These calculated values have been blurred a little, so none is exact

approximate HSE06 gives interstitial O in bixbyite Y2O3 a E(+1/0) − E_VBM of 0.86 eV.
approximate HSE06 gives H at an interstitial site and Ge substituting for Si side by side in silicon a transition level above valence band (+1/-1) of 0.91 eV.
approximate HSE06 predicts that a complex of a Si_Hf substitution and interstitial fluorine in monoclinic HfO2 (remark: the host may rearrange around Si_Hf–F_i(0); Si_Hf–F_i can rearrange into a lower defect) has a transition level above valence band (0/-1) of 1.13 eV.
approximate HSE06 gives N on O's site in β-Ga2O3 a 0/-1 thermodynamic level (from VBM) of 2.41 eV.
approximate HSE06 predicts that Ge on Al's site next to S on N's site in wurtzite AlN has a (0/-1) level measured from the valence band maximum of 5.73 eV.
approximate HSE06 gives the Cl_O-V_Zn complex in wurtzite ZnO a (0/-1) level measured from the valence band maximum of 0.77 eV.
approximate HSE06 gives an interstitial N atom and the P_Si substitutional defect side by side in 4H-SiC (space group P63mc) a transition level for +2/+1 relative to the VBM of -0.36 eV.
approximate r2SCAN predicts that Mn(i) carrying total charge +2 in zinc-blende ZnSe (unpaired electrons: 5) has a migration barrier (in all three dimensions) of 0.73 eV.
approximate HSE06 gives F on the O sublattice paired with F occupying one O site at nearest-neighbour distance in rutile TiO2 (space group P42/mnm) (remark: sensitive to the host's soft mode) a binding energy evaluated at mid-gap of -0.22 eV.
approximate r2SCAN predicts that the interstitial As atom in charge state -1 in Al2O3 (θ-phase) has a kinetic barrier to long-range diffusion (along [0 1 0]) of 0.05 eV.
approximate HSE06 predicts that substitutional F on the O site with substitutional S on the O site as its nearest neighbour in α-quartz SiO2 (remark: F_O–S_O(+1) has rearranged away from the named sites; the host may rearrange around F_O–S_O(+2)) has a transition level above valence band (+2/+1) of 0.31 eV.
approximate HSE06 predicts that F on O's site next to N on O's site in InGaZnO4 (space group P2/m) (an ordered alloy) has a pair binding energy (F_O(+1) + N_O(0) → F_O–N_O(+1)) of -0.22 eV.